Estimates from a network trained on simulations for possibly hypothetical materials

ML-DD-RSH-CAM run on TiO2 (Pbcn), Cl_O defect (remark: further charges may be stable) finished: transition level above valence band (+1/0) = 4.03 eV
ML-DD-RSH-CAM run on scheelite-type LuPO4, P on the Lu site (remark: further charges may be stable) finished: transition level above valence band (+1/0) = 3.01 eV